Surrogate-model predictions

1. Na(110)–Bi$_2$O$_3$($\bar{1}$01) interface: estimated r2SCAN+rVV10 (remark: this method failed a lab check: a work of adhesion's change between two substrates) work of separation W$_{sep}$ 0.77 J/m2
2. FePt(100)/Si$_3$Ge(112) [diamond structure (110)] junction: estimated r2SCAN+rVV10 (remark: this method failed a lab check: work of separation) work of separation W$_{sep}$ 3.59 J/m2
3. La(001) on YF3(111) (β-YF3 structure): estimated r2SCAN+rVV10 (remark: this method failed a lab check: a work of adhesion's change between two substrates) work of separation W$_{sep}$ 0.9 J/m2
4. P42/mnm TiO2(110) on Fm-3m Xe(100): estimated r2SCAN+rVV10 work of separation W$_{sep}$ 0.14 J/m2
5. TiSb$_2$(112)/Zr(0001) junction: estimated r2SCAN+rVV10 work of separation W$_{sep}$ 3.24 J/m2
6. LiOH(001)/OsAl$_2$(001) junction: estimated r2SCAN+rVV10 work of separation W$_{sep}$ 0.63 J/m2
7. NaO(10$\bar{1}$0)/CsN$_3$(112) junction: estimated r2SCAN+rVV10 work of separation W$_{sep}$ 0.91 J/m2
8. Co$_2$Al$_9$(011)/AlGaN$_2$(010) [wurtzite (10-10)] junction: estimated r2SCAN+rVV10 (remark: this method failed a lab check: work of separation) work of separation W$_{sep}$ 2.43 J/m2
9. Sr$_2$Nb$_2$O$_7$(010)/CdSnP$_2$(100) junction: estimated r2SCAN+rVV10 work of separation W$_{sep}$ 0.25 J/m2
10. ZrIr$_3$(100)/CoSi$_2$(110) junction: estimated r2SCAN+rVV10 work of separation W$_{sep}$ 5.01 J/m2
11. hexagonal ZnS(10$\bar{1}$0) [4H polytype]/SrBi$_2$Ta$_2$O$_9$(110) junction: estimated r2SCAN+rVV10 work of separation W$_{sep}$ 0.85 J/m2
12. HfB$_2$(10$\bar{1}$1)/B(10$\bar{1}$1) junction: estimated r2SCAN+rVV10 (remark: this method failed a lab check: work of separation) work of separation W$_{sep}$ 3.82 J/m2